crystal; symmetry; case; theory; remark; result
1L MoS₂ with an a-Mg₂Y₂O₅ overlayer; -; -; ML-r2SCAN with hybrid band edges; "a learned potential made the glass; this method failed a lab check"; electron barrier 3.30 eV
a-Hf-In-Y-O-N (cation ratio Hf:In:Y = 42:40:18, N/(N+O) = 0.39); -; -; ML-r2SCAN+rVV10; a learned potential made the glass; Young's modulus 122 GPa
hexagonal LaSiAsO₆; P6̄c2; -; ML-r2SCAN; -; shear modulus 78 GPa
amorphous Si58C32N10 at 2.439 g/cm³; -; -; ML-r2SCAN; a learned potential made the glass; static dielectric constant 13.6
InGaP (In content 93.75%)–AlGaAs (Al content 31.25%) heterointerface grown on In₀.₈₁₂₅Al₀.₁₈₇₅P(001); -; -; ML-HSE06 + spin-orbit coupling; this method failed a lab check; electron barrier from the first layer into the second 0.25 eV
CuAu; P4/mmm; Au and Cu on each other's sites, charge: 0; ML-r2SCAN; -; energy to exchange two nearby atoms 0.35 eV
amorphous SiO₂/HfO₂ interface modified by an oxide layer of 75 at.% P and 25 at.% La on a cation basis; -; -; ML-r2SCAN; "a learned potential made the glass; this method failed a lab check; the HfO2 is largely crystalline"; threshold shift -0.541 V
β-In0.5Ga1.5O3/β-Al0.5Ga1.5O3 on β-Al1.25In0.5Ga0.25O3(010); -; -; an ML model of a dielectric-dependent hybrid + spin-orbit coupling; this method failed a lab check; electron barrier from the first layer into the second 0.93 eV
Ba3Mg2Mn4Ge6O21; C2/c; -; ML-HSE06; -; predicted band gap 3.15 eV
RbZn2FeGe3Te7; C2; -; ML-r2SCAN; -; electronic permittivity 10.2
amorphous Ge28Si9S22Te41; -; -; ML-r2SCAN+D3; a learned potential made the glass; formation energy -0.11 eV/atom
B8H14INO2Si; P21; -; ML-r2SCAN+rVV10; -; hole mass 10.2 m_e